Neural-network predictions (not calculations).

Formula & Method & Remark & Work of separation (WoS) [J m-2] \\
\hline
rhombohedral RbDyO2(0001)/cubic GaAs(111)B junction, lattice match 2 & ML-r²SCAN+rVV10 & this method failed a lab check & 0.8 \\
cubic LaMg2(100)/orthorhombic SrHfO3(010) junction & ML-r²SCAN+rVV10 & this method failed a lab check & 1.7 \\
tetragonal MoO2(101)/cubic PbS(100) junction, lattice match 3 & ML-r²SCAN+rVV10 & this method failed a lab check & 1.0 \\
TiO2(110) (P42/mnm)/tetragonal CuGaSe2(101) junction & ML-r²SCAN+rVV10 & this method failed a lab check & 0.5 \\
hexagonal YSi2(10-10)/tetragonal Mn3Ga(001) junction & ML-r²SCAN+rVV10 & this method failed a lab check & 3.6 \\
tetragonal TiAlN2(001) [rock salt (100)]/tetragonal Ti2N(111) junction & ML-r²SCAN+rVV10 & this method failed a lab check & 3.6 \\
cubic LuPd(111)/rhombohedral NiBr2(0001) junction & ML-r²SCAN+rVV10 & this method failed a lab check & 1.1 \\
hexagonal AuSn(10-11)/cubic LaP(100) junction & ML-r²SCAN+rVV10 & this method failed a lab check & 1.4 \\
trigonal CaI2(0001)/hexagonal ZnO(0001)B junction, lattice match 2 & ML-r²SCAN+rVV10 & this method failed a lab check & 0.4 \\
orthorhombic CrB(021)/rhombohedral RbHoSe2(0001) junction & ML-r²SCAN+rVV10 & this method failed a lab check & 0.4 \\
cubic MgAl2O4(100)/monoclinic ScNbO4(010) junction & ML-r²SCAN+rVV10 & this method failed a lab check & 2.2 \\
hexagonal close-packed Os(10-10)/trigonal CaMg2N2(10-11) junction & ML-r²SCAN+rVV10 & this method failed a lab check & 1.9 \\